Output of a DFT surrogate for possibly hypothetical materials.

We ran ML-r²SCAN on a learned potential's paths on Cr migration by the vacancy mechanism in Ag2Cr2VS6 [C2/m] (charge: 2, path: the easiest) and found that its migration barrier is 1.4 eV.
We ran ML-r2SCAN on the (101) surface of Ba3CuPtAu3 [Cmcm] and found that its work function is 2.6 eV.
When CuSe2 on ZnSe(110) is calculated with ML-r²SCAN with HSE06 band edges (remark: this method failed a lab check), the electron barrier is 1.5 eV.
We ran ML-r²SCAN+rVV10 on the (123) surface of ZrSn6O8 [I-4] and found that its surface energy is 0.5 J/m².